Output of a DFT surrogate for materials that may not exist.

| Crystal | Symmetry | Method | Result |
|---|---|---|---|
| InAlHfO5 | P-1 | ML-r2SCAN | high-frequency relative permittivity 3.85 |
| BeCd5Ag4Sn2Se12 | P2/c | ML-r2SCAN | r2SCAN high-frequency relative permittivity 8.3 |
| IrNTe | Pmn21 | ML-r2SCAN | r2SCAN high-frequency relative permittivity 16.5 |
| NiAlO(PO4) | Pnma | ML-r2SCAN+U and HSE06 | high-frequency relative permittivity 2.92 |
| SnPbAu4O4 | C2/c | ML-HSE06 | high-frequency relative permittivity 7.30 |
| YPSe3 | Pnma | ML-HSE06 | high-frequency relative permittivity 7.89 |
| Ni2TiRe2TeO14 | R3 | ML-r2SCAN+U and HSE06 | high-frequency relative permittivity 3.75 |
| NdGe2WO7 | R3m | ML-HSE06 | high-frequency relative permittivity 4.36 |
| AlCr7O12 | R-3 | ML-r2SCAN+U and HSE06 | high-frequency relative permittivity 4.78 |
| Sr2Mn2O4Se | Pnma | ML-r2SCAN and HSE06 | high-frequency relative permittivity 4.32 |
| LaSmTa2O8 | P21 | ML-HSE06 | high-frequency relative permittivity 4.23 |
| Ca2Be(BO3)2 | C2/m | ML-HSE06 | high-frequency relative permittivity 2.94 |
| KCe4AlCu2S8 | P1 | ML-r2SCAN | high-frequency relative permittivity 6.88 |
| Sc3IrS6 | R-3 | ML-HSE06 | high-frequency relative permittivity 7.82 |
| La3NiSiS7 | P1 | ML-HSE06 | high-frequency relative permittivity 6.10 |
| CaNiSi2O6 | C2/c | ML-HSE06 | high-frequency relative permittivity 3.05 |